# Output of a DFT surrogate for known or invented materials (not first-principles results)

We ran ML-r2SCAN+rVV10 on the VS2/1L-PtTe2 contact and found that its work of adhesion W_adh for rigid separation is 0.34 J/m².

When the LaScO3(001)/AlGaAs2(100) [zincblende (110)] interface is calculated with ML-r2SCAN+rVV10 with HSE06 band edges, the VBO (LaScO3 relative to AlGaAs2) is -3.11 eV.

We ran ML-r2SCANh on Sn16Ti15WS48 (space group Fm-3m) and found that its estimated bandgap energy is 0.38 eV.

We ran ML-DFT-r2SCAN on crystalline WZrN2 on amorphous HfSiO4 (remark: a learned potential made the glass) and found that its work of adhesion Wad for rigid separation is 0.96 J/m².

We ran ML-DFT-r2SCAN on largely disordered NiTi on amorphous ZrO2 (remark: a learned potential made the glass; this method failed a lab check) and found that its gate electrode EWF is 3.72 eV.

We ran ML-r2SCAN with HSE06 band edges on interstitial C in H15C16BrN2O4 (space group P-1) (remark: further charges may be stable) and found that its (0/-1) CTL above the VBM is 2.53 eV.

We ran ML-DFT-HSE06 on Ag3Cu4O8 (space group P-1) and found that its estimated bandgap energy is 0.14 eV.

When the AgTaO3/BiAlO3 interface (substrate: KTaO3(001)) is calculated with an ML model of a dielectric-dependent hybrid with spin–orbit coupling (remark: this method failed a lab check), the VBO (AgTaO3 relative to BiAlO3) is 0.03 eV.

We ran ML-DFT-r2SCAN on LiSr2Zr(PO4)3 (space group P-1) and found that its shear modulus μ is 36.4 GPa.

When a hexagonal MoS2(0001)/cubic ZrO2(111) stack, lattice match 2 is calculated with ML-r2SCAN+rVV10 (remark: this method failed a lab check), the ideal work of separation is 0.38 J/m².

We ran ML-r2SCAN with HSE06 band edges on a Hg_Ge center in chalcopyrite BeGeAs2 (in the growth that favours it most) (remark: further charges may be stable) and found that its defect formation energy with EF halfway between the VBM and CBM is 1.14 eV.

We ran ML-HSE06 with spin–orbit coupling on the Si0.5625Ge0.4375/In0.3125Ga0.6875As0.9375P0.0625 interface (substrate: Zn0.625Cd0.375S0.125Se0.875(110)) (remark: this method failed a lab check) and found that its CBO (In0.3125Ga0.6875As0.9375P0.0625 relative to Si0.5625Ge0.4375) is 0.00 eV.

We ran ML-DFT-r2SCAN on amorphous 68.4TeO2–18.4Bi2O3–8.6Y2O3–4.6La2O3 (mol%) (remark: a learned potential made the glass) and found that its εs is 20.6.

We ran ML-DFT-r2SCAN on Ca2Co5C4 (space group Fmmm) and found that its formation enthalpy is -0.02 eV atom⁻¹.

We ran ML-RPBE on the (0001) MgSn surface (space group P6/mmm) and found that its DFT-RPBE OH adsorption energy is -1.07 eV.

When Bi2Te2Se(0001) with a monoclinic MoO2(100) overlayer is calculated with ML-r2SCAN+rVV10 with HSE06 band edges (remark: this method failed a lab check), the electron barrier height is -0.71 eV.

We ran ML-DFT-r2SCAN on the (0001) TiZnSnGe surface (space group P-3m1) and found that its r²SCAN adsorption energy of H is 0.07 eV.

We ran ML-DFT-r2SCAN on SrPd4Pt8 (space group I4/mmm) and found that its formation enthalpy is -0.23 eV atom⁻¹.

We ran ML-r2SCAN+rVV10 on Ba5Hf4Te13 (space group P21/m) (remark: without LO-TO splitting) and found that its highest optical phonon frequency at Γ is 194 cm⁻¹.

We ran ML-DFT-r2SCAN on Ca5Ga2SiS5O5 (space group P-1) and found that its electronic part of the relative permittivity (εel) is 4.21.

When amorphous 31.5Al2O3–29.8Y2O3–38.7SiO2 (mol%) is calculated with ML-DFT-r2SCAN (remark: a learned potential made the glass), the formation energy is -3.35 eV atom⁻¹.

When the (001) Al5Si5Mo7W7N28 surface (space group Fmm2) is calculated with ML-DFT-r2SCAN, the electron work function is 5.12 eV.

We ran ML-DFT-r2SCAN on Ta4Pd3Pt2Au3 (space group I4/mmm) and found that its formation enthalpy is -0.38 eV atom⁻¹.

When the (100) LiBeAs surface (space group Fdd2) is calculated with ML-r2SCAN+rVV10, the E_vac − E_VBM is 4.32 eV.

When CuMgF6 (space group R-3) is calculated with ML-DFT-HSE06, the estimated bandgap energy is 1.81 eV.

When Ni3Pt (space group I4/mmm) is calculated with ML-DFT-r2SCAN, the average linear thermal expansion coefficient at 300 K is 11.3 ×10⁻⁶ K⁻¹.

We ran ML-GW (G0W0@HSE06) on MgRhNOF6 (space group Cm) and found that its estimated bandgap energy is 5.76 eV.

When the Al0.9375Ga0.0625As0.125Sb0.875/In0.4375Al0.5625As0.75Sb0.25 interface (substrate: InAs(001)) is calculated with ML-HSE06 with spin–orbit coupling (remark: this method failed a lab check), the CBO (In0.4375Al0.5625As0.75Sb0.25 relative to Al0.9375Ga0.0625As0.125Sb0.875) is -0.60 eV.

We ran an ML model of a dielectric-dependent hybrid with spin–orbit coupling on β-Al1.25Ga0.75O3/β-Al0.5Ga1.5O3 on β-Al1.5In0.25Ga0.25O3(−201) (remark: this method failed a lab check) and found that its CBO (β-Al0.5Ga1.5O3 relative to β-Al1.25Ga0.75O3) is -0.71 eV.

When In2TeS2 (space group I41md) is calculated with ML-r2SCAN+rVV10, the hole mass is 2.17 m0.

We ran ML-DFT-PBEsol on a V_O× center in Y2Pd2O7 (space group Fd-3m) (O-rich) and found that its formation energy E_f is 2.48 eV.

When the Rh(111)/1L-ZrSe2 contact is calculated with ML-r2SCAN+rVV10, the work of adhesion W_adh for rigid separation is 1.57 J/m².